Calculated results with some random noise added

- HfO2 (Pca21), Al-on-Hf substitution paired with one Zr atom in place of a host Hf atom at nearest-neighbour distance: approximate HSE06 pair binding energy (Al_Hf(0) + Zr_Hf(0) → Al_Hf–Zr_Hf(0)) -0.23 eV